Machine-learning estimates, not calculations

Within surrogate r2SCAN+rVV10, TiRu(100) on Nb4N5(001) is found to have a separation work of 4.99 J/m^2.
Within surrogate r2SCAN+rVV10, Mo2GaC(0001) on FePd(001) is found to have a separation work of 5.15 J/m^2.
Within surrogate r2SCAN+rVV10, Zr(10-10) on Ta2Se3(10-1) is found to have a separation work of 2.1 J/m^2.
Within surrogate r2SCAN+rVV10, IrO2(101) on Ca2Sn(100) (remark: this method failed a lab check: work of separation) is found to have a separation work of 2.36 J/m^2.
Within surrogate r2SCAN+rVV10, Hf(10-10) on BaHI(001) (remark: this method failed a lab check: work of separation) is found to have a separation work of 0.64 J/m^2.
Pt2Si3(0001) on CoB(001) was studied in surrogate r2SCAN+rVV10, where its separation work equals 3.47 J/m^2.
Pnma CaTiO3(100) on C2/m Y2Si2O7(110) was studied in surrogate r2SCAN+rVV10, where its separation work equals 1.02 J/m^2.
HoTl(111) on NiSi2(110) was studied in surrogate r2SCAN+rVV10, where its separation work equals 2.33 J/m^2.
Within surrogate r2SCAN+rVV10, P63/mmc Tc(0001) on P6222 TaGe2(0001) is found to have a separation work of 4.2 J/m^2.
Pnnm Pd2B(110) on P21/m TiS3(10-1) was studied in surrogate r2SCAN+rVV10 (remark: this method failed a lab check: work of separation), where its separation work equals 1.11 J/m^2.
Within surrogate r2SCAN+rVV10, C2/c BiO2(100) on Pmc21 AlInN2(100) [wurtzite (11-20)] is found to have a separation work of 1.71 J/m^2.
CoAl(110) on trigonal SiO2(01-11) was studied in surrogate r2SCAN+rVV10 (remark: this method failed a lab check: work of separation), where its separation work equals 1.96 J/m^2.
I41/a BaAu2O4(101) on P42/mnm MgF2(110) was studied in surrogate r2SCAN+rVV10, where its separation work equals 0.82 J/m^2.
ScPt(110) on VN(100) was studied in surrogate r2SCAN+rVV10, where its separation work equals 2.08 J/m^2.
Cr2AlC(0001) on Ba3V2O8(0001) was studied in surrogate r2SCAN+rVV10 (remark: this method failed a lab check: work of separation), where its separation work equals 0.53 J/m^2.
Within surrogate r2SCAN+rVV10, Bi2GeTe4(0001) on PtF4(100) is found to have a separation work of 0.77 J/m^2.
Within surrogate r2SCAN+rVV10, La(111) on Ta2O5(110) (remark: this method failed a lab check: a work of adhesion's change between two substrates) is found to have an ideal work of separation (W_sep) of 2.43 J/m^2.
Within surrogate r2SCAN+rVV10, MgCu2(110) on Mo3B2(201) is found to have a separation work of 3.43 J/m^2.
P-3m1 Pr2O2S(0001) on P63/mmc WSe2(0001) was studied in surrogate r2SCAN+rVV10, where its separation work equals 0.35 J/m^2.
Im-3m Ta(110) on Pm-3m KZnF3(110) was studied in surrogate r2SCAN+rVV10 (remark: this method failed a lab check: work of separation), where its separation work equals 1.58 J/m^2.
Within surrogate r2SCAN+rVV10, IrGe(001) on Ta2C(01-11) is found to have a separation work of 3.63 J/m^2.
P63/mmc PdTe(10-10) on I4/mmm Bi2O2Se(103) was studied in surrogate r2SCAN+rVV10 (remark: this method failed a lab check: work of separation), where its separation work equals 0.42 J/m^2.
Ti(0001) on MgF2(101) (rutile structure) was studied in surrogate r2SCAN+rVV10 (remark: this method failed a lab check: a work of adhesion's change between two substrates), where its ideal work of separation (W_sep) equals 1.16 J/m^2.
Within surrogate r2SCAN+rVV10, Zr5Te6(10-11) on Os(10-10) is found to have a separation work of 2.57 J/m^2.
Hf5Te4(110) on Nb3Te(100) was studied in surrogate r2SCAN+rVV10, where its separation work equals 1.87 J/m^2.
Within surrogate r2SCAN+rVV10, Fm-3m Cu(110) on Pm-3m YZn(111) is found to have a separation work of 3.05 J/m^2.
Within surrogate r2SCAN+rVV10, Re(0001) on Nb3Al2C(100) is found to have a separation work of 4.63 J/m^2.
Within surrogate r2SCAN+rVV10, TaO2(100) on KZnF3(110) (remark: this method failed a lab check: work of separation) is found to have a separation work of 1.17 J/m^2.
TaRu(101) on WSi2(101) was studied in surrogate r2SCAN+rVV10, where its separation work equals 4.39 J/m^2.
Within surrogate r2SCAN+rVV10, P-3m1 CaMg2As2(0001) on I-42d CuPN2(100) is found to have a separation work of 2.67 J/m^2.
Within surrogate r2SCAN+rVV10, CoGa3(001) on TmIn3(100) is found to have a separation work of 2.44 J/m^2.
Ni3S2(21-31) on YIr2(111) was studied in surrogate r2SCAN+rVV10, where its separation work equals 2.58 J/m^2.